Crystal, Functional, Remark, Density [g/cm³]
non-crystalline Si₁₅.₇In₁₅.₇W₃.₅O₆₅.₂, ML-r²SCAN+rVV10, a learned potential made the glass, 4.79